Surrogate-model predictions

surrogate HSE06 run on beta-Si3N4, C at an interstitial site as a nearest neighbour of Hf substituting for Si finished: binding energy for Hf_Si(0) + C_i(+1) → Hf_Si–C_i(+1) = 0.58 eV
estimated HSE06 run on diamond (C), nearest-neighbor pair of a Li atom at an interstitial site and Mg substituting for C finished: binding energy with pair and constituents neutral = 5.93 eV
ML-predicted HSE06 run on 3C-SiC (space group F-43m), As_C substitutional defect in the first coordination shell of the Cl-on-Si substitution finished: defect-pair binding energy for As_C(+1) + Cl_Si(-1) → As_C–Cl_Si(0) = 1.62 eV
estimated HSE06 run on β-Ga2O3, Mg on Ga's site next to W on Ga's site finished: energy lowering upon pairing, Mg_Ga(-1) + W_Ga(+2) → Mg_Ga–W_Ga(+1) = 0.87 eV
ML-predicted HSE06 run on HfZrO4 (space group Pc), zirconium vacancy paired with a potassium interstitial, an ordered alloy finished: binding energy (Fermi level at the conduction band's bottom) = 2.17 eV
ML-HSE06 run on monoclinic HfO2, extra K atom between lattice sites directly beside one Sr atom in place of a host Hf atom finished: binding energy evaluated at the conduction band's bottom = 0.4 eV
ML-estimated HSE06 run on wurtzite AlN, C atom occupying a N site paired with a K atom at an interstitial site finished: energy released by the reaction C_N(0) + K_i(+1) → C_N–K_i(+1) = 0.47 eV
ML-HSE06 run on bixbyite In2O3 (space group Ia-3), C on the In site next to Zr substituting for In finished: binding energy of the complex formed via C_In(+2) + Zr_In(+1) → C_In–Zr_In(+3) = -0.1 eV
ML-HSE06 run on cubic Y2O3 (space group Ia-3), nearest-neighbor pair of silicon in place of one yttrium atom and a Sc_Y substitution finished: binding energy with the Fermi level at mid-gap = 0.33 eV
ML-estimated HSE06 run on monoclinic ZrO2, 1NN complex of Lu at a site normally held by Zr with a single Zr vacancy finished: fixed-charge binding energy for Lu_Zr(-1) + v_Zr(-4) → Lu_Zr–v_Zr(-5) = -0.55 eV
ML-HSE06 run on zinc-blende GaAs (space group F-43m), Cl occupying one As site with Si occupying one Ga site as its nearest neighbour finished: association energy for Cl_As(0) + Si_Ga(+1) → Cl_As–Si_Ga(+1) = 0.35 eV
surrogate HSE run on diamond cubic Si (space group Fd-3m), native silicon interstitial complexed with vanadium on a lattice site finished: binding energy (neutral pair from neutral constituents, > 0 is attractive) = 1.78 eV
ML-estimated HSE06 run on wurtzite ZnO, one F atom in an interstitial position directly beside a single Y atom replacing Zn finished: charge-neutral pair binding energy = 2.97 eV
ML-estimated HSE06 run on bulk hexagonal BN, 1NN complex of one K atom in an interstitial position with one Hf atom in place of a host B atom finished: binding energy with the Fermi level at mid-gap = -0.32 eV
surrogate HSE06 run on germanium, first-neighbour pair formed by one Te atom in place of a host Ge atom and substitutional N on the Ge site finished: neutral complex dissociation energy = 2.14 eV
surrogate HSE06 run on wurtzite GaN, Ca_Ga-N_i pair finished: binding energy (positive if they attract) (Fermi level at the valence band's top) = 1.87 eV